melt-quenched amorphous Ge<sub>0.94</sub>Sr<sub>0.06</sub>O<sub>1.484</sub>N<sub>0.304</sub> by ML-r2SCAN (remark: a learned potential made the glass) -> formation energy -1.85 eV per atom
Co3ScO7 [Cmcm, No. 63] by an ML model of an optimally tuned hybrid with spin-orbit coupling -> predicted bandgap 1.40 eV
crystalline Hf3Ti/amorphous ZrO2 interface, with 4.5 interfacial O atoms per nm² by ML-r2SCAN (remark: a learned potential made the glass; this method failed a lab check) -> effective work function (EWF) 3.49 eV
AlZr2TaO8(010) [P1, No. 1] by ML-r2SCAN -> specific surface energy 1.35 J/m^2